Estimated by a model fitted to DFT

Formula	Space group	Case	Method	Remark	Result
wurtzite AlN	P63mc	Li on the Al sublattice and the As_N substitutional defect on neighbouring sites	ML-predicted HSE06	shallow levels aren't counted	-1/-2 transition level relative to the CBM (downward) 2.42 eV
wurtzite BeO	-	Se on O's site next to a vacancy of O	surrogate HSE06	-	association energy for Se_O(+1) + v_O(+2) → Se_O–v_O(+3) -0.44 eV
β-Si3N4	-	substitutional Na on the Si site next to the N monovacancy	ML-estimated HSE06	-	defect-pair binding energy for Na_Si(-3) + v_N(+1) → Na_Si–v_N(-2) 4.55 eV
NiSi2	Fm-3m	sodium migration by the vacancy mechanism, fluorite-type, on Si's site, paired with a vacancy of Si	ML-estimated r2SCAN	-	energy barrier for diffusion (excluding formation) 2.1 eV
monoclinic ZrO2	-	Al_Zr-In_Zr pair	estimated HSE06	-	binding energy when E_F lies at the host's own trapped hole's level 1.22 eV
4H-SiC	-	nearest-neighbor pair of a C atom occupying a Si site and Au substituting for Si	ML-HSE06	shallow levels aren't counted	ε(-1/-2) referenced to the valence band edge 1.98 eV
polar orthorhombic HfO2	-	Zr on the Hf sublattice and a single Mn interstitial on neighbouring sites	estimated HSE06	shallow levels aren't counted	thermodynamic charge transition level (+1/0) from the valence band 3.65 eV
zinc-blende GaAs	-	nearest-neighbor pair of interstitial cobalt and beryllium on the gallium site	ML-estimated HSE06	-	energy gain upon Be_Ga(-1) + Co_i(+1) → Be_Ga–Co_i(0) 0.48 eV
wurtzite ZnO	-	one O atom in an interstitial position adjacent to Y occupying one Zn site	estimated HSE06	-	binding energy of the complex formed via Y_Zn(+1) + O_i(0) → Y_Zn–O_i(+1) 0.34 eV
bulk 2H-MoS2	-	nearest-neighbor pair of germanium substituting for molybdenum and beryllium at a molybdenum site	estimated HSE06	-	binding energy (attraction positive) for Be_Mo(0) + Ge_Mo(0) → Be_Mo–Ge_Mo(0) 0.51 eV
silicon	-	nearest-neighbour pair of an extra F atom between lattice sites and one Ag atom in place of a host Si atom	ML-HSE06	shallow levels aren't counted	transition level above valence band (0/-1) 0.84 eV
θ-Al2O3	-	Lu occupying one Al site in the first coordination shell of the Mg_Al substitutional defect	estimated HSE06	shallow levels aren't counted	position of the +1/0 level above the VBM 0.24 eV
NiSi	Pnma	vacancy-mediated Pd diffusion, orthorhombic, on Si's site, paired with a vacancy of Si	ML-predicted r2SCAN	-	diffusion barrier 1.73 eV
Ge	Fd-3m	Mo hopping via vacancies, diamond-cubic, on Ge's site, paired with a vacancy of Ge, charge +1	surrogate r2SCAN	-	migration barrier 1.48 eV
hexagonal La2O3	-	Na on La's site next to interstitial O	ML-predicted HSE06	-	neutral binding energy 0.94 eV
tetragonal SrTiO3	-	As at a site normally held by Sr next to substitutional Zr on the Sr site	estimated HSE06	-	binding energy for As_Sr(+1) + Zr_Sr(+2) → As_Sr–Zr_Sr(+3) 0.29 eV
monoclinic Ga2O3	-	extra, interstitial Co atom beside C in place of one Ga atom	ML-estimated HSE06	shallow levels aren't counted	ε(+4/+3) − E_V 0.1 eV
alpha-quartz GeO2	P3121	Cu_Ge-Ga_Ge complex	ML-HSE06	-	binding energy at E_F = the conduction band's bottom -1.88 eV
wurtzite GaN	P63mc	nearest-neighbor pair of Ti at a Ga site and Nb replacing a Ga atom	surrogate HSE06	-	binding energy (Fermi level at mid-gap) -0.78 eV
ZrSiO4	I41/amd	vanadium migration by the interstitial mechanism, zircon-type, charge 0	ML-predicted r2SCAN	-	migration barrier 0.71 eV
zinc-blende ZnS	-	Mg occupying one Zn site paired with Nb substituting for Zn at nearest-neighbour distance	surrogate HSE06	-	complex binding energy with E_F at mid-gap 0.09 eV
AlAs	F-43m	vanadium migration by the interstitial mechanism, zinc-blende, charge +2	surrogate r2SCAN	-	migration barrier 1.66 eV
diamond	-	nearest-neighbour pair of the Zn_C substitutional defect and a single Mn atom replacing C	ML-predicted HSE06	-	binding energy (positive if they attract) (Mn_C(+1) + Zn_C(-1) → Mn_C–Zn_C(0)) 4.31 eV
zinc-blende BAs	-	complex of silver in place of one boron atom and beryllium substituting for boron	ML-predicted HSE06	-	stabilization energy of the pair in Ag_B(0) + Be_B(-1) → Ag_B–Be_B(-1) 0.27 eV
rhombohedral LaAlO3	-	Ga on Al's site next to Ti on Al's site	ML-estimated HSE06	shallow levels aren't counted	transition level below conduction band (+1/0) 1.27 eV
zinc-blende InP	F-43m	S_P substitution beside a F atom occupying a P site	surrogate HSE06	-	binding energy associated with F_P(0) + S_P(+1) → F_P–S_P(+1) 0.5 eV
litharge-type SnO	-	Mg replacing a Sn atom beside K replacing a Sn atom	surrogate HSE06	-	binding energy (positive if they attract) (between neutral defects) 0.41 eV
MgO	Fm-3m	zinc on the magnesium site beside a boron atom occupying a magnesium site	ML-HSE06	-	complex binding energy for total charge +1 0.51 eV
Cu2O	-	Ba on interstitial sites in charge state +2, cuprite	estimated r2SCAN	-	migration enthalpy 0.5 eV
orthorhombic YF3	-	Te on the F site paired with a F vacancy with charge +2	surrogate r2SCAN	-	migration barrier 1.62 eV
Y3Al5O12	Ia-3d	interstitial Ge atom [+4], garnet	ML-estimated r2SCAN	-	migration barrier 1.35 eV
TiO2	P42/mnm	P on interstitial sites in charge state -1, rutile	estimated r2SCAN	-	activation energy for migration 1.21 eV